Estimates from a network trained on simulations for real and hypothetical materials

triclinic TlRh₅S₈ (P-1), S-site vacancy by ML-hybrid DFT (HSE06) (remark: further charges may be stable) => (-1/0) charge transition level above the VBM 0.79 eV
monoclinic Cu₂CdGeSeS₃ (Cm), N dopant on a S site by ML-hybrid DFT (HSE06) (remark: further charges may be stable) => (-1/0) charge transition level above the VBM 0.34 eV
tetragonal MgCdSe₂ (P-4m2), Li dopant on a Cd site by ML-r2SCAN+rVV10 with HSE06 band edges (remark: further charges may be stable) => (-1/0) charge transition level above the VBM 0.56 eV
orthorhombic Cu₂CdSiTe₂S₂ (Fmm2), Li dopant on a Cd site by ML-hybrid DFT (HSE06) (remark: further charges may be stable) => (-1/0) charge transition level above the VBM 0.05 eV
Cd5OS4 (R3m), As on S's site by ML-r2SCAN+rVV10 with HSE06 band edges (remark: further charges may be stable) => (-1/0) charge transition level above the VBM 1.03 eV
tetragonal Na₂Li₈O₅ (P4/nmm), interstitial H by ML-hybrid DFT (HSE06) (remark: further charges may be stable) => (-1/0) charge transition level above the VBM 3.79 eV
AlGeP (P3m1), Al vacancy by ML-hybrid DFT (HSE06) (remark: further charges may be stable) => (-1/0) charge transition level above the VBM 0.54 eV
cubic scandium(III) oxide (Ia-3), B dopant on an O site by ML-r2SCAN with HSE06 band edges (remark: further charges may be stable) => (-1/0) charge transition level above the VBM 3.66 eV